About these data: all values are estimated by a machine-learned model of the named method and are neither calculated nor measured. Some random noise has been added.

Estimated relaxed separation work for the interface between Al(001) and corundum-structured Al₂O₃(0001) containing B at an areal density of 10.2 nm^-2 (remark: not checked against measurements) (estimated r2SCAN meta-GGA): 0.67 J/m2.
Here the film-substrate work of separation (including relaxation, with the impurity remaining on the surface where it is more stable) for an overlayer of Na(110) on baddeleyite-structured ZrO₂(111) with F at 1.50 monolayer coverage at the buried interface (remark: not checked against measurements) is given by estimated r2SCAN meta-GGA as 1.08 J/m2.
Within the estimated r2SCAN meta-GGA approximation, the interfacial work of separation (both surfaces relaxed, impurity retained by the one that binds it more strongly) for the interface between Sn(100) and Si-terminated Ti₃SiC₂(0001) containing 1.1e15 atoms/cm² of N (remark: not checked against measurements) takes the value 0.03 J/m2.
The predicted relaxed separation work (lower of the values for leaving the impurity on the film or on the substrate) for CoAl(110) on B-terminated ScB₂(0001) with Mg at a coverage of 0.19 ML trapped beneath the film (remark: not checked against measurements), using estimated r2SCAN meta-GGA, is 1.0 J/m2.
Estimated relaxed work of separation (cost per unit area of detaching the film, with the impurity on the more favourable face) for the Cr(110)/N-terminated ε-TaN-structured TaN(11-21) boundary decorated with 2.9 atoms of O per square nanometre (remark: this method has passed no lab check, and failed one on pairs that react) (estimated r²SCAN+rVV10): about 2.9 J/m2.
For the impurity-modified work of separation of the Rh(111)-on-IrO₂(110) interface carrying 1.2e15 B atoms per square centimetre (remark: not checked against measurements), estimated r2SCAN meta-GGA yields 3.8 J/m2.
The work of separation (relaxed, with the impurity staying on whichever surface gives the lower energy) obtained with estimated r2SCAN meta-GGA for an interface holding a sheet density of 5.6e14 Mn atoms per cm² between Ru(0001) and B-terminated ScB₂(11-21) (remark: not checked against measurements) is about 4.4 J/m2.
The estimated r2SCAN meta-GGA impurity-modified work of separation for the Ag(111)/MgAl₂O₄(001) interface with B at 1/3 monolayer coverage (remark: not checked against measurements) is 0.6 J/m2.
[estimated r²SCAN+rVV10] The work of separation for a film of Nb(110) on HfSiO₄(101) with 6.9 Si atoms per square nanometre at the interface (remark: this method failed a lab check: a work of adhesion's change between two substrates) is 1.20 J/m2.
Within the estimated r²SCAN+rVV10 approximation, the relaxed separation work for LaAlO₃(10-10) covered first with 2.1 atoms/nm² of O and then with Ru(0001) (remark: this method failed a lab check: a work of adhesion's change between two substrates) takes the value 1.5 J/m2.
With the estimated r²SCAN+rVV10 functional, the relaxed work of separation for In(101) on SrMoO₃(110) with 3.6 atoms/nm² of F where the two meet (remark: this method has passed no lab check, and failed one on pairs that react) works out to 0.4 J/m2.
Result for an overlayer of Bi(0001) on Pd₂Si(0001) with a sheet density of 4.8e14 H atoms per cm² at the buried interface (remark: not checked against measurements), estimated r2SCAN meta-GGA level, relaxed separation work: 0.53 J/m2.
Estimated r2SCAN meta-GGA predicts the relaxed film-substrate work of separation for CoAl(110) on MoB₂(01-12) with an amount of B equivalent to 0.25 ML between them (remark: not checked against measurements) to be 3.3 J/m2.
At the estimated r2SCAN meta-GGA level, the relaxed work of separation (cost per unit area of detaching the film, with the impurity on the more favourable face) for CaO(110) coated with Mo(110), with an amount of F equivalent to 0.89 ML at the boundary (remark: not checked against measurements) is about 1.4 J/m2.
If you need the work of separation for Na(110) deposited over a sheet density of 4.1e14 H atoms per cm² on Ru-terminated RuSi(111) (remark: this method has passed no lab check, and failed one on pairs that react), estimated r²SCAN+rVV10 gives 1.9 J/m2.
The estimated r2SCAN meta-GGA number for the film-substrate work of separation (including relaxation, with the impurity remaining on the surface where it is more stable) of an interface holding 9.3 atoms of O per square nanometre between Ru(0001) and NbC(001) (remark: not checked against measurements) is 1.1 J/m2.
Turning to the Pt(111)/LaInO₃(001) stack with 3/4 ML of Cr between the layers (remark: this method failed a lab check: a work of adhesion's change between two substrates), the estimated r²SCAN+rVV10 relaxed work of separation amounts to about 2.98 J/m2.
For the TiAl(101)-on-IrO₂(100) interface carrying 9.9 F atoms per square nanometre (remark: not checked against measurements), the estimated r2SCAN meta-GGA separation energy per unit area (after relaxation, impurity kept on the side that minimizes the energy) is 3.35 J/m2.
